Source of all values: a machine-learned model estimating the named method's output, not calculations or measurements. Some random noise has been added.

The estimated HSE06 prediction for the pair binding energy (neutral pair from neutral constituents, isolated defects minus complex) of Cd incorporated on the B sublattice next to a B vacancy (CdB–VB) in zinc-blende BN is about 2.2 eV.
Next is Pt₂Ge (Fe2P type) on Si(111) with Sb on a host lattice site at the interface (remark: an idealized interface), where estimated r2SCAN puts the segregation energy (energy change on moving the dopant from inside the semiconductor to its most stable interface site) at -1.1 eV.
Entry for the Sb(0001)/C-ended W₂C(110) (ζ-Fe2N type) stack with C impurities at 7.5e14 cm⁻² between the layers (remark: not checked against measurements): estimated r2SCAN interfacial work of separation (both surfaces relaxed, impurity retained by the one that binds it more strongly) = 0.3 J/m².
For one C atom in an interstitial position at the Ta₃Au/Si(110) interface (remark: an idealized interface), estimated r2SCAN gives the minimum segregation energy (interface minus semiconductor interior, at the most favourable site) as -3.3 eV.
In the case of the vacancy-dopant cluster B3V in α-germanium with interstitial S attached, the neutral-interstitial binding energy from estimated HSE06 is 4.59 eV.
For the work of adhesion (energy per area to part the interface into relaxed surfaces, leaving the impurity where the energy is lower) of a film of Ag(111) on Ni₂B(112) (CuAl2 type) with a sheet density of 8.5e14 N atoms per cm² at the interface (remark: this method has passed no lab check, and failed one on pairs that react), estimated r2SCAN+rVV10 yields 1.47 J/m².
